According to ML-HSE06+SOC, the junction between GaAs$_{0.0625}$Sb$_{0.9375}$ and In$_{0.1875}$Al$_{0.8125}$As$_{0.25}$Sb$_{0.75}$, pseudomorphic on InP(001) (remark: this method failed a lab check) has a valence band offset of GaAs$_{0.0625}$Sb$_{0.9375}$ with respect to In$_{0.1875}$Al$_{0.8125}$As$_{0.25}$Sb$_{0.75}$ of 0.5 eV. At the ML-HSE06 level, Zn on Te's site in MgZn7Te8 in F-43m (remark: further charges may be stable) shows a transition level ε(0/-1) measured from the VBM of 1.6 eV. According to ML-r2SCAN+rVV10, BL AlTe (remark: this method failed a lab check) has a separation work of 0.21 J/m2. At the ML-r2SCAN+rVV10 with HSE06 band edges level, a Bi (0001) contact to 1L ZrS$_2$ (remark: this method failed a lab check) shows a φ$_{Bn}$ of 0.3 eV. At the ML-r2SCAN+rVV10 level, amorphous Sc$_{27}$B$_{7.4}$Hf$_{3.1}$Ti$_{1.6}$O$_{60.9}$ (remark: a learned potential made the glass) shows a formation energy of -3.6 eV per atom. According to ML-HSE06+SOC, the junction between GaAs and In$_{0.3125}$Al$_{0.1875}$Ga$_{0.5}$As$_{0.5}$Sb$_{0.5}$, pseudomorphic on GaSb(110) (remark: this method failed a lab check) has a valence band offset of GaAs with respect to In$_{0.3125}$Al$_{0.1875}$Ga$_{0.5}$As$_{0.5}$Sb$_{0.5}$ of 0.0 eV. At the ML-HSE06 level, Na$_2$HgTiSe$_4$ in I$\bar{4}$2m, tetragonal shows a predicted E$_g$ of 2.2 eV. According to ML-r2SCAN and r2SCAN+rVV10, BaPbO2 in P-1 has a static k value of 18. At the ML-HSE06 level, C substituting for N (C$_{N}$) in Zn$_2$AlO$_2$N in Cmc2$_1$, orthorhombic (remark: further charges may be stable) shows a transition level ε(0/-1) measured from the VBM of 2.2 eV. At the ML-r2SCAN+rVV10 level, the (111) facet of NaSr$_2$YTe$_4$ in P2/m, monoclinic shows an ionisation energy of 4.8 eV. According to ML-r2SCAN+U and HSE06, Mn$_2$O(AsO$_4$) in Pnma, orthorhombic has a clamped-ion dielectric permittivity ε(∞) of 3.8. According to ML-r2SCAN+rVV10, Hf$_5$Al$_3$N (10$\bar{1}$0)/MgCl$_2$ (0001) (remark: this method failed a lab check) has an interface separation energy of 0.2 J/m2.